Estimates, from a fitted model

Columns: ML-estimated thermal conductivity [W/m·K]; ML-estimated Debye temperature [K]; ML-estimated enthalpy of formation ΔH_f [eV atom⁻¹]; ML-estimated fusion temperature [kelvins]
LiAgTe = 0.9, 189, -0.62, 1067
Zr$_{0.09}$Pt$_{0.91}$ = 34, 252, -0.36, 2008
K$_{2}$DyLuF$_{8}$ = 2.5, 308, -3.99, 1266
ZrC$_{0.43}$O$_{0.57}$ = 28, 531, -2.15, 2739
Ca0.9Mg0.1CO3 = 2.4, 502, -2.50, 1316
Er$_{4}$FK$_{5}$O$_{16}$Si$_{4}$ = 1.7, 443, -3.31, 1832
Mn5Si0.53B2P0.47 = 9, 585, -0.42, 1671
LaGaTe$_{3}$ = 0.8, 188, -1.14, 1253
KGd(CrO$_{4}$)$_{2}$ = 3.0, 305, -2.32, 1202
V$_{2}$Se$_{5}$ = 1.7, 219, -0.64, 1073
CrSCl = 6.5, 296, -1.16, 1108
Na$_{2}$TiSO$_{6}$ (space group R3, rhombohedral) = 2.3, 471, -2.32, 1095
TmBr3 = 1.3, 139, -2.16, 1174
KY$_{0.5}$Lu$_{0.5}$F$_{4}$ = 2.7, 328, -4.02, 1250
PdHo0.97Te1.03 = 7.9, 195, -1.17, 1755
FeHS$_{2}$ = 7.1, 281, -0.41, 899
Sb$_{0.67}$Mg$_{0.33}$ = 3.3, 208, -0.27, 826
CuBiSeBr2 = 0.69, 160, -0.53, 749
AgNa$_{2}$Br$_{3}$ = 0.72, 190, -1.40, 760
Cd0.1Zn0.9Se = 5.2, 262, -0.85, 1601
Ho$_{1.97}$Ni$_{0.03}$O$_{3}$ = 7.5, 395, -3.89, 2668
BaAs$_{4}$S$_{7}$ = 0.9, 217, -0.57, 851
Nb$_{2}$PdS$_{6}$ = 13, 269, -0.90, 1448
FRhMn = 17, 340, -1.49, 1486